{"compound": "trigonal Na₁₂Mg₁₇AlCuPb₉", "space_group": "P3m1", "method": "ML-DFT (r2SCAN)", "estimated E_gap [eV]": 0.00}
{"compound": "Sc4AlIr2Zn", "space_group": "R-3m", "method": "ML-DFT (r2SCAN)", "intraband plasma frequency [eV]": 3.86}
{"compound": "tetragonal BiVO₄ (bismuth orthovanadate)", "space_group": "I4̄2m", "system": "(110) slab", "method": "ML-RPBE", "C adsorption energy (RPBE) [eV]": 4.72}
{"compound": "Li2Nb20Zn3Si5", "space_group": "Pmm2", "method": "ML-DFT (r2SCAN)", "modulus of rigidity (G) [GPa]": 67}